Cs2Se2 (Immm); ML-r2SCAN+rVV10; electron effective mass m* 0.61 m₀
junction between β-Al0.25In0.25Ga1.5O3 and β-Ga1.25Al0.75O3, strained to β-In0.25Ga1.75O3 (010); an ML model of a dielectric-dependent hybrid + SOC (remark: this method failed a lab check); conduction-band edge of the second layer above that of the first layer 0.70 eV
ZnCo2Zr2 (P4/mbm); ML-DFT-r2SCAN; elastic shear modulus 51 GPa
Al11PdY (C2/m); ML-DFT-r2SCAN; formation energy per atom -0.23 eV per atom